Estimated by a model fitted to DFT

monoclinic HfO2, Na occupying one Hf site next to the La-on-Hf substitution by surrogate HSE06 (remark: shallow levels aren't counted) -> 0/-1 thermodynamic level (from VBM) 0.85 eV
4H-SiC, Te in place of one C atom beside F at a C site by estimated HSE06 (remark: shallow levels aren't counted) -> location of ε(+1/0) above the valence band edge 2.61 eV
wurtzite AlN, vacancy of Al next to a vacancy of Al by ML-predicted HSE06 (remark: shallow levels aren't counted) -> ε(-2/-3) − E_V 3.07 eV
alpha-Al2O3, Ca on Al's site next to interstitial O by estimated HSE06 -> energy released by the reaction Ca_Al(-1) + O_i(0) → Ca_Al–O_i(-1) 0.65 eV
rhombohedral perovskite LaAlO3, Mo_Al substitution paired with a Be_i interstitial by ML-predicted HSE06 -> binding energy (Fermi level at mid-gap) -0.37 eV
wurtzite GaN, Zr substituting for Ga next to an extra, interstitial N atom by surrogate HSE06 -> binding energy in the neutral charge state 2.11 eV
ZrO2 (P42/nmc), diffusing Pd interstitials carrying total charge +2, tetragonal by surrogate r2SCAN -> migration energy 2.28 eV
Hf0.5Zr0.5O2 in hafnia's polar orthorhombic form, with Hf and Zr in alternate (001) planes, La-on-Zr substitution adjacent to Sc on the Zr sublattice by ML-HSE06 -> binding energy at E_F = the conduction band's bottom -0.11 eV
β-Ga2O3, complex of a B_Ga substitution and Zr on the Ga site by estimated HSE06 (remark: shallow levels aren't counted) -> thermodynamic +2/+1 level above the valence band 0.29 eV
wurtzite ZnO (P63mc), substitutional B on the Zn site next to one O atom in place of a host Zn atom by ML-HSE06 -> binding energy (positive if they attract) (B_Zn(+1) + O_Zn(+2) → B_Zn–O_Zn(+3)) 0.14 eV
cubic BN, complex of an In atom occupying a B site and S on the N site by ML-HSE06 -> binding energy of the +1 complex -0.54 eV